tetragonal Ru₂CrGe (P4/mmm) was studied in ML-hybrid DFT (HSE06), where its estimated band gap equals 0.00 eV. Within ML-DD-RSH-CAM, Mg on Ga's site in Ga2GeO5 (Cmcm) (remark: further charges may be stable) is found to have a transition level above valence band (0/-1) of 2.10 eV. a Hf₃Al electrode on ZrO₂ was studied in ML-DFT (r2SCAN) (remark: a learned potential made the glass; this method failed a lab check), where its effective work function equals 3.71 eV. HfSn on top of Si (111), with Hf segregation was studied in ML-DFT (r2SCAN), where its interface energy equals 0.12 J/m². tetragonal CsLuO₂ (I4̄2d) was studied in ML-DFT (r2SCAN), where its bulk modulus equals 44.2 GPa. Within ML-hybrid DFT (HSE06), the orthorhombic Fr₂Cs₄Li₃Br₉ (001) surface (Pnma) (from the bulk band edges) is found to have an ionization potential of 6.16 eV. crystalline TiIrN2 on amorphous HfO2 was studied in ML-DFT (r2SCAN) (remark: a learned potential made the glass; this method failed a lab check), where its effective work function equals 4.13 eV. A dilute Ir solute in Sb (R-3m) was studied in ML-r2SCAN+rVV10, where its heat of solution from its element equals 0.82 eV. orthorhombic Ti₉InRu₉Au (Cmcm) was studied in ML-DFT (r2SCAN), where its estimated band gap equals 0.00 eV. orthorhombic CdZnS₄ (Immm) was studied in ML-DFT (r2SCAN), where its hole mass equals 0.59 m_e. monoclinic Mg₂Mn₃CoGeO₁₁ (P2₁) was studied in ML-r2SCAN+U (remark: without LO-TO splitting), where its highest zone-center phonon frequency equals 729 cm⁻¹. MnFeCo3Si (P3m1) was studied in ML-DFT (r2SCAN), where its formation energy equals -0.36 eV per atom. Within ML-DFT (r2SCAN), Hf2Ni5S4 (R-3m) is found to have a resistivity at 300 K of 75 μΩ cm. NbSb₂ (201̄) (C2/m) grown on YCuS₂ (100) (Pnma), coincidence cell 2 was studied in ML-r2SCAN+rVV10 (remark: this method failed a lab check), where its work of separation equals 0.54 J/m². monoclinic Ca₃Cu₅Ni₁₀P₆ (C2/m) was studied in ML-DFT (r2SCAN), where its bulk modulus equals 147 GPa. orthorhombic Ta₃Ir₄Ge (Cmmm) was studied in ML-r2SCAN, quasi-harmonic to first order, where its mean linear thermal expansion at 300 K by r2SCAN equals 7.3 10⁻⁶/K. Within ML-DD-RSH-CAM, N on O's site in CaSn(BO3)2 (R-3) (remark: further charges may be stable) is found to have a transition level above valence band (0/-1) of 4.88 eV. Within ML-DFT (r2SCAN), a dilute Sc dopant in hexagonal Nb (P6₃/mmc) is found to have a heat of solution from its element of 0.36 eV. the cubic Ni₂SeZn (110) surface (Fm3̄m) was studied in ML-RPBE, where its adsorption energy of O by RPBE equals 0.97 eV. Within ML-HSE06 + SOC, CdSSe (Se fraction 0.1875)/InAlAs (In fraction 0.875), coherently strained to (001)-oriented InP (remark: this method failed a lab check) is found to have an electron barrier from the first layer into the second of -0.04 eV. Within ML-hybrid DFT (HSE06), rhombohedral Mg₄Te₃Se (R3m) is found to have an estimated band gap of 2.86 eV. monoclinic CsYPb₄S₁₀ (P2₁) was studied in ML-r2SCAN+rVV10, where its shear modulus equals 15.1 GPa. Within ML-DFT (r2SCAN), the hexagonal Mg₁₂Bi₇Sb (112̄0) surface (P6₃/m) is found to have an ionization potential of 4.25 eV. VAu₂ on top of 3C-SiC (110) was studied in ML-DFT (r2SCAN), where its interface energy equals 1.91 J/m². Within an ML model of the study of adsorption in HSE06 (starting from r2SCAN's structures), the (001) surface of Au6SiS2 (P21/m) is found to have an adsorption energy of O by HSE06 of 1.90 eV. Within ML-HSE06 + SOC, Si0.8125Ge0.1875/Si0.09375Ge0.90625 on Zn0.625Cd0.375Se(001) (remark: this method failed a lab check) is found to have a hole barrier from the first layer into the second of -0.40 eV. The (110) surface of CaRu2GeP (I4mm) was studied in ML-RPBE, where its adsorption energy of CO by RPBE equals -2.09 eV. Os on top of β-Ga₂O₃ (001) was studied in ML-DFT (r2SCAN), where its interface energy equals 3.37 J/m². orthorhombic LuScSe₃ (Cmcm) was studied in ML-DFT (r2SCAN), where its estimated band gap equals 0.54 eV. Within ML-DFT (r2SCAN), monoclinic Sr₁₂Al₁₂GeAs₃Pt₄ (Pm) is found to have an estimated band gap of 0.00 eV. Within ML-DFT (r2SCAN), a Hf₃Sb electrode on ZrO₂, with 4.5 interfacial O atoms per nm² (remark: a learned potential made the glass; this method failed a lab check) is found to have an effective work function of 3.58 eV. The (11-1) surface of Mg2Cu3SiSn4Pd6 (C2/m) was studied in ML-RPBE, where its adsorption energy of N by RPBE equals 0.65 eV.